Rough figures, taken from calculations and perturbed at random

[approximate r2SCAN] CdTe [F-43m], Al migration by the vacancy mechanism, zinc-blende, on Cd's site, paired with a vacancy of Cd, charge -1: barrier to long-range migration in three dimensions = 1.3 eV
[approximate r2SCAN] orthorhombic nickel monosilicide, V_Ni-mediated Cr_Ni diffusion: migration energy along [0 1 0] = 2.63 eV
[approximate r2SCAN] bixbyite yttria, Wᵢ migration, charge state +6 (remark: In r2SCAN a form with the displaced host atom further from the guest, or the host further rearranged, lies up to 0.9 eV below the lowest compact form): barrier to long-range migration in three dimensions = 2.2 eV
[approximate HSE06] zinc-blende indium(III) phosphide, Mnᵢ migration, charge state +2, unpaired electrons: 5: barrier to long-range migration in three dimensions = 1.25 eV
[approximate r2SCAN] θ-aluminum oxide, V_O-mediated F_O diffusion, charge state +3 (remark: The guest and the vacancy have formal charges of one sign, so they may repel, and be kept together only by the definition): migration energy along [0 1 0] = 1.79 eV
[approximate HSE06] zinc-blende gallium(III) phosphide, Beᵢ migration, charge state +2: barrier to long-range migration in three dimensions = 1.51 eV
[approximate r2SCAN] InGaAs2 [P-4m2], C migration by the interstitial mechanism, ordered zinc-blende, charge 0, unpaired electrons: 2 (remark: The search reached its limit of time before it had tried every likely hop, so a lower path is likelier than usual; In r2SCAN, with 0 unpaired electrons, a form that isn't compact lies up to 0.2 eV below the one that the barrier counts from; In r2SCAN, at the highest saddle, a mostly filled level lies 0.22 eV above the host's conduction edge, so with that method's gap the defect may not hold this charge there; In HSE06 the form with 0 unpaired electrons is 0.08 eV lower, and its own barrier is 0.68 eV): (0 0 1) in-plane migration barrier = 0.33 eV
[approximate r2SCAN] zircon-type ZrSiO₄, Naᵢ migration, charge state +1: migration energy along [0 0 1] = 0.18 eV
[approximate r2SCAN] fluorite-type calcium fluoride, V_Ca-mediated Ti_Ca diffusion, charge state 0: barrier to long-range migration in three dimensions = 1.2 eV
[approximate r2SCAN] diamond-cubic silicon, Nᵢ migration, charge state -1: barrier to long-range migration in three dimensions = 0.38 eV
[approximate r2SCAN] α-quartz germania, Ptᵢ migration, charge state 0: migration energy along [0 0 1] = 1.03 eV
[approximate r2SCAN] rhombohedral lithium tantalate, Geᵢ migration, charge state +4: barrier to long-range migration in three dimensions = 3.49 eV
[approximate HSE06] garnet Y₃Al₅O₁₂, Sbᵢ migration, charge state -1 (remark: In r2SCAN a form with the displaced host atom further from the guest, or the host further rearranged, lies up to 0.4 eV below the lowest compact form; The lowest form's or the saddle's largest moves, in the smaller cell and then in HSE06, add up to over 0.8 Å, so HSE06's value is less sure): barrier to long-range migration in three dimensions = 1.09 eV
[approximate HSE06] tetragonal stannous oxide, Mnᵢ migration, charge state +2, unpaired electrons: 5: (0 0 1) in-plane migration barrier = 0.82 eV
[approximate r2SCAN] bulk 2H-tungsten disulphide, Fᵢ migration, charge state -1 (remark: r2SCAN's barrier changed by -0.12 eV from the smaller supercell to the larger, so it may not be converged in the cell's size): (0 0 1) in-plane migration barrier = 1.23 eV
[approximate HSE06] orthorhombic yttrium trifluoride, Beᵢ migration, charge state +2: migration energy along [0 1 0] = 0.83 eV